Surrogate-model predictions

At the ML-estimated r2SCAN+rVV10 level, the I41/amd WB(001)/P42/mnm CoGa3(001) interface shows a work of separation of 3.45 J/m².
At the ML-estimated r2SCAN+rVV10 level, the P63mc InN(11-20)/P63/mmc MoS2(0001) interface shows a work of separation of 0.45 J/m².
According to ML-estimated r2SCAN+rVV10, the R-3m Sb(0001)/P63/mmc BN(0001) interface (remark: this method failed a lab check: work of separation) has a work of separation of 0.28 J/m².
According to ML-estimated r2SCAN+rVV10, Fm-3m TaN(100) on Pnma TlF3(010) (remark: this method failed a lab check: work of separation) has a work of separation of 4.7 J/m².
At the ML-estimated r2SCAN+rVV10 level, the Pm-3m TiRe(100)/P-3m1 Sb2Te(0001) interface shows a work of separation of 2.83 J/m².
At the ML-estimated r2SCAN+rVV10 level, the Cmcm TaB(001)/P63/mmc Ru(0001) interface shows a work of separation of 5.12 J/m².
At the ML-estimated r2SCAN+rVV10 level, the F-43m AlAs(110)/F-43m InP(100) interface shows a work of separation of 1.19 J/m².
At the ML-estimated r2SCAN+rVV10 level, TiAl(101)/rutile-structured GeO2(101) (remark: this method failed a lab check: a work of adhesion's change between two substrates) shows a work of separation of 5.02 J/m².